Rb3Sr2Mg4H7F8 (space group P2_1/m)
functional: ML-DFT (r2SCAN)
clamped-ion dielectric permittivity ε(∞): 2.55